Estimated by a model fitted to DFT

{"formula": "CoGe2(111)/Pt(110) interface", "xc": "estimated r2SCAN+rVV10", "ideal work of separation (W_sep) [J/m2]": 3.8}
{"formula": "CaO(100)/Rb2Se3(010) interface", "xc": "estimated r2SCAN+rVV10", "ideal work of separation (W_sep) [J/m2]": 0.4}
{"formula": "R-3m Bi(01-12) on Pnma NiSi(011)", "xc": "estimated r2SCAN+rVV10", "ideal work of separation (W_sep) [J/m2]": 1.3}
{"formula": "Zr2InN(0001)/BeAl2O4(100) interface", "xc": "estimated r2SCAN+rVV10", "remark": "this method failed a lab check: work of separation", "ideal work of separation (W_sep) [J/m2]": 2.2}
{"formula": "LiC(101)/Ba2Bi2O5(100) interface", "xc": "estimated r2SCAN+rVV10", "ideal work of separation (W_sep) [J/m2]": 0.5}
{"formula": "TiRe(110)/HfSi2(010) interface", "xc": "estimated r2SCAN+rVV10", "ideal work of separation (W_sep) [J/m2]": 5.1}
{"formula": "Fm-3m Ca(111) on Fd-3m LuIr2(111)", "xc": "estimated r2SCAN+rVV10", "ideal work of separation (W_sep) [J/m2]": 3}
{"formula": "R-3m RbLuSe2(0001) on Cmc21 Cs2Se3(110)", "xc": "estimated r2SCAN+rVV10", "ideal work of separation (W_sep) [J/m2]": 0.4}